Surrogate-model predictions

compound & functional & interfacial work of separation [J/m²] \\
\hline
lead selenide (100) grown on boron arsenate (100) & surrogate r2SCAN+rVV10 & 0.29 \\